| Crystal | Method | Remark | Result |
|---|---|---|---|
| La0.5Y0.5GaO3/Ba0.5Ca0.5TiO3 (substrate: BiScO3(001)) | an ML model of a dielectric-dependent hybrid+SOC | this method failed a lab check | electron barrier from La0.5Y0.5GaO3 into Ba0.5Ca0.5TiO3 -2.0 eV |
| PbZr0.5Ti0.5O3/Na0.5Ag0.5TaO3 (substrate: KTaO3(001)) | an ML model of a dielectric-dependent hybrid+SOC | this method failed a lab check | electron barrier from PbZr0.5Ti0.5O3 into Na0.5Ag0.5TaO3 -0.2 eV |
| Ba0.5Sr0.5TiO3/LaScO3 on LaInO3(001) | an ML model of a dielectric-dependent hybrid+SOC | this method failed a lab check | electron barrier from Ba0.5Sr0.5TiO3 into LaScO3 2.6 eV |
| Na0.5Ag0.5Ta0.5Nb0.5O3/LaAlO3 (substrate: CaZr0.5Ge0.5O3(001)) | an ML model of a dielectric-dependent hybrid+SOC | this method failed a lab check | electron barrier from Na0.5Ag0.5Ta0.5Nb0.5O3 into LaAlO3 2.0 eV |
| LaAl0.75Sc0.25O3/LaGaO3 (substrate: Ba0.5Pb0.5TiO3(001)) | an ML model of a dielectric-dependent hybrid+SOC | this method failed a lab check | electron barrier from LaAl0.75Sc0.25O3 into LaGaO3 -0.5 eV |
| PbTiO3/CaZr0.5Ge0.5O3 (substrate: PrScO3(001)) | an ML model of a dielectric-dependent hybrid+SOC | this method failed a lab check | electron barrier from PbTiO3 into CaZr0.5Ge0.5O3 2.3 eV |
| CaHf0.25Sn0.75O3/SrSnO3 (substrate: SrZrO3(001)) | an ML model of a dielectric-dependent hybrid+SOC | this method failed a lab check | electron barrier from CaHf0.25Sn0.75O3 into SrSnO3 -1.1 eV |
| β-In0.25Ga1.75O3/β-Al0.75Ga1.25O3 (substrate: β-Al1.25Ga0.75O3(−201)) | an ML model of a dielectric-dependent hybrid+SOC | this method failed a lab check | electron barrier from β-In0.25Ga1.75O3 into β-Al0.75Ga1.25O3 0.8 eV |
| PbTiO3/K0.5Ag0.5Ta0.5Sb0.5O3 (substrate: SrTiO3(001)) | an ML model of a dielectric-dependent hybrid+SOC | this method failed a lab check | electron barrier from PbTiO3 into K0.5Ag0.5Ta0.5Sb0.5O3 1.2 eV |
| BiGaO3/CaZrO3 on NdGaO3(001) | an ML model of a dielectric-dependent hybrid+SOC | this method failed a lab check | electron barrier from BiGaO3 into CaZrO3 1.7 eV |
| Ca0.5Pb0.5Zr0.25Ti0.75O3/Sr0.5Ca0.5TiO3 (substrate: AgTaO3(001)) | an ML model of a dielectric-dependent hybrid+SOC | this method failed a lab check | electron barrier from Ca0.5Pb0.5Zr0.25Ti0.75O3 into Sr0.5Ca0.5TiO3 0.0 eV |
| PbZrO3/BaSn0.25Ti0.75O3 (substrate: SrHf0.5Ge0.5O3(001)) | an ML model of a dielectric-dependent hybrid+SOC | this method failed a lab check | electron barrier from PbZrO3 into BaSn0.25Ti0.75O3 -0.7 eV |
| Ca0.5Pb0.5TiO3/PbSnO3 (substrate: PbSnO3(001)) | an ML model of a dielectric-dependent hybrid+SOC | this method failed a lab check | electron barrier from Ca0.5Pb0.5TiO3 into PbSnO3 0.2 eV |
| K0.5Ag0.5NbO3/K0.5Ag0.5Ta0.5Nb0.5O3 on BiGa0.75In0.25O3(001) | an ML model of a dielectric-dependent hybrid+SOC | this method failed a lab check | electron barrier from K0.5Ag0.5NbO3 into K0.5Ag0.5Ta0.5Nb0.5O3 0.2 eV |
| β-Al1.25Ga0.75O3/β-Al0.25In0.25Ga1.5O3 (substrate: β-Al1.25Ga0.75O3(−201)) | an ML model of a dielectric-dependent hybrid+SOC | this method failed a lab check | electron barrier from β-Al1.25Ga0.75O3 into β-Al0.25In0.25Ga1.5O3 -1.1 eV |
| β-Al0.5In0.5GaO3/β-Al0.25In0.5Ga1.25O3 (substrate: β-Al0.5In0.25Ga1.25O3(010)) | an ML model of a dielectric-dependent hybrid+SOC | this method failed a lab check | electron barrier from β-Al0.5In0.5GaO3 into β-Al0.25In0.5Ga1.25O3 -0.2 eV |
| KTaO3/LaAl0.25Sc0.75O3 (substrate: BaZr0.25Ti0.75O3(001)) | an ML model of a dielectric-dependent hybrid+SOC | this method failed a lab check | electron barrier from KTaO3 into LaAl0.25Sc0.75O3 2.6 eV |
| β-Al0.5Ga1.5O3/β-Al0.5In0.5GaO3 on β-Al1.25In0.25Ga0.5O3(001) | an ML model of a dielectric-dependent hybrid+SOC | this method failed a lab check | electron barrier from β-Al0.5Ga1.5O3 into β-Al0.5In0.5GaO3 -0.5 eV |
| β-Al0.75Ga1.25O3/β-Al0.25In0.25Ga1.5O3 (substrate: β-Al1.5In0.5O3(001)) | an ML model of a dielectric-dependent hybrid+SOC | this method failed a lab check | electron barrier from β-Al0.75Ga1.25O3 into β-Al0.25In0.25Ga1.5O3 -0.6 eV |
| β-Al0.5In0.25Ga1.25O3/β-Al1.25In0.5Ga0.25O3 (substrate: β-In0.5Ga1.5O3(001)) | an ML model of a dielectric-dependent hybrid+SOC | this method failed a lab check | electron barrier from β-Al0.5In0.25Ga1.25O3 into β-Al1.25In0.5Ga0.25O3 0.3 eV |
| K0.5Ag0.5NbO3/NaSbO3 (substrate: Ba0.5Ca0.5Hf0.5Ti0.5O3(001)) | an ML model of a dielectric-dependent hybrid+SOC | this method failed a lab check | electron barrier from K0.5Ag0.5NbO3 into NaSbO3 -0.7 eV |
| β-Al1.5In0.5O3/β-Al1.25In0.25Ga0.5O3 on β-Al0.75In0.5Ga0.75O3(−201) | an ML model of a dielectric-dependent hybrid+SOC | this method failed a lab check | electron barrier from β-Al1.5In0.5O3 into β-Al1.25In0.25Ga0.5O3 -0.3 eV |
| AgNbO3/Ba0.5Pb0.5SnO3 on SrTiO3(001) | an ML model of a dielectric-dependent hybrid+SOC | this method failed a lab check | electron barrier from AgNbO3 into Ba0.5Pb0.5SnO3 0.4 eV |
| KTa0.5Nb0.5O3/CaSnO3 (substrate: SrZr0.5Sn0.5O3(001)) | an ML model of a dielectric-dependent hybrid+SOC | this method failed a lab check | electron barrier from KTa0.5Nb0.5O3 into CaSnO3 0.5 eV |